crystal  symmetry  system  method  remark  result
amorphous Se59Zr32Ca9 oxynitride with 54% N  -  -  ML-r2SCAN+rVV10  a learned potential made the glass  energy of formation ΔE_f -1.38 eV per atom
Y3Th9Al2Ru4 (301)  I-42m  -  ML-DFT-PBEsol  -  workfunction 3.28 eV
SrMgBiH (001)  P4/nmm  from the bulk band edges  ML-DFT-r2SCAN  -  IP 3.25 eV
Ti2TaGe2  P4/mbm  -  ML-DFT-r2SCAN  -  shear modulus μ 101 GPa
ErWO4Cl  P-1  -  ML-DFT-HSE06  4f levels left out  predicted band gap 4.65 eV
largely disordered Cd in contact with a-Al2O3  -  -  ML-DFT-r2SCAN  a learned potential made the glass; this method failed a lab check  Φ_m,eff 3.95 eV
Ti2SnC  P63/mmc  -  ML-r2SCAN, quasi-harmonic to first order  -  α_V/3 at 300 K (r2SCAN) 8.1 10⁻⁶/K
Sr2Cr2GaSbO9 (001)  P1  from the bulk band edges  ML-r2SCAN+U  -  IP 4.67 eV
Na2Co5O10  P1  -  ML-r2SCAN and HSE06  -  optical permittivity ε_opt 5.57
crystalline TaTiC2 in contact with a-HfSiO4  -  -  ML-DFT-r2SCAN  a learned potential made the glass; this method failed a lab check  Φ_m,eff 4.33 eV
Hf10Al5Mo4  Pm-3m  -  ML-DFT-r2SCAN  -  predicted band gap 0.00 eV
Au2ZnSb  P21/m  -  ML-DFT-r2SCAN  -  predicted band gap 0.00 eV
RuSiTeP  P21  -  ML-DFT-r2SCAN  -  bulk modulus B 125 GPa
Ge21As25Se54 glass (at.%)  -  -  an ML model of a learned potential  -  density 4.19 g/cm3
interface of Hg0.4375Zn0.4375Cd0.125Te with MgTe0.6875Se0.3125 on a (001) ZnTe substrate  -  -  ML-HSE06 + SOC  this method failed a lab check  valence band discontinuity ΔE_v (positive if higher in Hg0.4375Zn0.4375Cd0.125Te) 1.05 eV
Zr2ZnSi (010)  Amm2  -  ML-r2SCAN+D4  -  workfunction 3.78 eV
monolayer WSSe (Se side down) on an In(101) electrode  -  -  ML-r2SCAN+rVV10 with HSE06 band edges  this method failed a lab check  n-type barrier height 0.70 eV
Ca2Mg2As3 (20-1)  C2/m  -  ML-r2SCAN+rVV10  -  surface energy γ 0.77 J/m2
KDyCdSe3  Cmcm  neutral vacant selenium site, in the selenium-rich limit  ML-r2SCAN+rVV10  -  defect formation enthalpy ΔH_f 2.65 eV
Ca2NiPd2  Immm  (103) surface  ML-DFT-r2SCAN  -  surface energy γ 0.99 J/m2
ZrH2(101) on LaFeO3(100)  -  -  ML-r2SCAN+rVV10 with HSE06 band edges  this method failed a lab check  n-type barrier height 0.98 eV
GaPN3  C2/c  T/K = 300  ML-DFT-r2SCAN  -  phonon thermal conductivity of the isotopically pure crystal 9.4 W/(m K)
Fe5Ni3  Fmmm  -  ML-DFT-r2SCAN  -  intrinsic resistivity at 300 K 5.0 uOhm cm
Hg4BeSe5  I-4  interstitial hydrogen  ML-DD-RSH-CAM  further charges may be stable  charge-state transition level (1+/0) referenced to the VBM 0.78 eV